Crystal & Space group & System & Functional & Result \\
\hline
orthorhombic Cs$_8$Na$_{16}$Ni$_{21}$P$_{16}$Ir$_3$ & Pmm2 & - & ML-r2SCAN & shear elastic modulus 18 GPa \\
Li2P2Se6 & P21/c & P and Se on each other's sites, charge: 0 & ML-r2SCAN & swap energy ΔE$_{swap}$ for two nearby atoms 2.5 eV \\